ML-r2SCAN+rVV10 gives LiGe3N4 (space group Pca21) an electron band mass of 0.47 m_0. ML-r2SCAN+rVV10 gives KTlMoSe4 (space group P21/m) an electron band mass of 1.29 m_0.